Machine-learning estimates for known or invented materials (not first-principles results):

[ML-HSE06 with spin–orbit coupling] AlAs0.5625P0.4375/In0.375Al0.625P on GaAs(110): estimated band gap Eg of the second layer = 2.20 eV
[ML-HSE06 with spin–orbit coupling] AlN–In0.25Al0.6875Ga0.0625N heterointerface, strained to GaN (0001): estimated band gap Eg of the second layer = 3.48 eV
[ML-HSE06 with spin–orbit coupling] Ga0.625Al0.375P–GaP heterointerface, strained to Al0.125Ga0.875P (001): estimated band gap Eg of the second layer = 2.22 eV
[ML-HSE06 with spin–orbit coupling] Al0.875Ga0.125As/Al0.4375Ga0.5625As on GaAs0.3125Sb0.6875(001): estimated band gap Eg of the second layer = 1.04 eV
[ML-HSE06 with spin–orbit coupling] Al0.125Ga0.875As0.75Sb0.25–AlSb0.25P0.75 heterointerface, strained to In0.4375Al0.5625P (001): estimated band gap Eg of the second layer = 1.50 eV
[ML-HSE06 with spin–orbit coupling] Al0.0625Ga0.9375As0.5Sb0.5–In0.75Ga0.25As0.25P0.75 heterointerface, strained to InP (110): estimated band gap Eg of the second layer = 1.12 eV
[ML-HSE06 with spin–orbit coupling] GaSb0.0625As0.9375–MgSe0.1875S0.8125 heterointerface, strained to Si (110): estimated band gap Eg of the second layer = 3.39 eV
[ML-HSE06 with spin–orbit coupling] In0.125Ga0.875As0.125Sb0.875–In0.1875Al0.8125As0.1875Sb0.8125 heterointerface, strained to GaP (110): estimated band gap Eg of the second layer = 0.429 eV
[ML-HSE06 with spin–orbit coupling] ZnS0.0625Se0.875Te0.0625/InAs0.375P0.625 on InAs0.1875P0.8125(001): estimated band gap Eg of the second layer = 0.95 eV
[ML-HSE06 with spin–orbit coupling] GaAs–MgSe0.0625S0.9375 heterointerface, strained to InP (001): estimated band gap Eg of the second layer = 3.91 eV
[ML-HSE06 with spin–orbit coupling] Al0.0625Ga0.9375Sb/AlAs on GaAs(001): estimated band gap Eg of the second layer = 1.98 eV
[ML-HSE06 with spin–orbit coupling] Ga0.1875In0.8125P–GaSb0.9375P0.0625 heterointerface, strained to InP (110): estimated band gap Eg of the second layer = 0.627 eV